Surrogate-model predictions

a hexagonal Sc₅Ge₃(0001)/fluorite-type NiSi₂(111) stack was studied in ML-r2SCAN+rVV10, where its work of separation (WoS) equals 2.77 J m-2. Cu₃Au(111) on top of scheelite-type LiYF₄(101) was studied in ML-r2SCAN+rVV10 (remark: this method failed a lab check: a work of adhesion's change between two substrates), where its interfacial cleavage energy equals 0.45 J m-2. Within ML-r2SCAN+rVV10, a hexagonal HfB₂(11-20)/cubic LaNi₂(100) stack is found to have a work of separation (WoS) of 4.05 J m-2. a hexagonal La(0001)/hexagonal Zr(0001) stack was studied in ML-r2SCAN+rVV10, where its work of separation (WoS) equals 2.53 J m-2.